formula & functional & remark & volumetric mass density [g cm⁻³] \\
\hline
amorphous 50.6HfO$_2$·23.5Al$_2$O$_3$·17.3ZrO$_2$·8.6PbO & ML-r²SCAN+rVV10 & a learned potential made the glass & 6.88 \\
amorphous 36.7In$_2$O$_3$·43.2SnO$_2$·7.2Lu$_2$O$_3$·12.9ZnO & ML-r²SCAN+rVV10 & a learned potential made the glass & 6.99 \\